ML-r2SCAN with HSE06 band edges gives Ru$_{2}$P deposited on Ge(001) (remark: this method failed a lab check) an electron barrier of 0.55 eV.

ML-r2SCAN with HSE06 band edges gives CoZn$_{13}$ deposited on AlGaSb$_{2}$(001) (remark: this method failed a lab check) an electron barrier of 0.51 eV.

ML-r2SCAN with HSE06 band edges predicts that Cr3Si on F-terminated diamond(001) (remark: this method failed a lab check) has an electron barrier of 1.09 eV.

ML-r2SCAN with HSE06 band edges predicts that Hf$_{3}$Rh$_{5}$ deposited on AlN(10$\bar{1}$0) (remark: this method failed a lab check) has an electron barrier of 2.76 eV.

ML-r2SCAN with HSE06 band edges gives V$_{3}$Pd deposited on SiGe(110) (remark: this method failed a lab check) an electron barrier of 0.63 eV.

ML-r2SCAN with HSE06 band edges predicts that Cu$_{2}$Sb deposited on 4H-SiC(0001) (remark: this method failed a lab check) has an electron barrier of 1.32 eV.

ML-r2SCAN with HSE06 band edges gives Ti2N on diamond(110) (remark: this method failed a lab check) an electron barrier of 4.34 eV.

ML-r2SCAN with HSE06 band edges predicts that Ta$_{2}$AlC deposited on InAlAs$_{2}$(110) (remark: this method failed a lab check) has an electron barrier of 0.20 eV.

ML-r2SCAN with HSE06 band edges gives ZrGe$_{2}$ deposited on AlSb(001) (remark: this method failed a lab check) an electron barrier of 0.87 eV.

ML-r2SCAN with HSE06 band edges gives TiNi$_{3}$ deposited on GaN(0001) (remark: this method failed a lab check) an electron barrier of 1.06 eV.

ML-r2SCAN with HSE06 band edges predicts that Hf5Sn3 on SiGe(110) (remark: this method failed a lab check) has an electron barrier of 0.59 eV.

ML-r2SCAN with HSE06 band edges predicts that NbGe$_{2}$ deposited on β-Ga$_{2}$O$_{3}$(100) (remark: this method failed a lab check) has an electron barrier of 0.69 eV.

ML-r2SCAN with HSE06 band edges gives Ni$_{3}$Sb deposited on ZnS(001) (remark: this method failed a lab check) an electron barrier of 1.52 eV.

ML-r2SCAN with HSE06 band edges gives Ti$_{5}$Si$_{3}$ deposited on N-terminated diamond(110) (remark: this method failed a lab check) an electron barrier of 2.69 eV.

ML-r2SCAN with HSE06 band edges gives TaIr deposited on diamond(111) (remark: this method failed a lab check) an electron barrier of 4.23 eV.

ML-r2SCAN with HSE06 band edges predicts that Au$_{3}$In deposited on ZnO(10$\bar{1}$0) (remark: this method failed a lab check) has an electron barrier of 0.03 eV.